Predictions of a model fitted to DFT for possibly hypothetical materials (not simulated directly).

ML-r²SCAN gives a-W$_{65}$Si$_{7}$B$_{17}$P$_{11}$ (at.%) (remark: a learned potential made the glass; the modulus is about 15% above a fully relaxed glass's) a Young modulus of 242 GPa.
ML-r2SCAN+rVV10 predicts that melt-quenched amorphous C$_{53}$H$_{19}$Si$_{28}$ (ρ = 2.324 g/cm³) (remark: a learned potential made the glass) has a Young modulus of 184 GPa.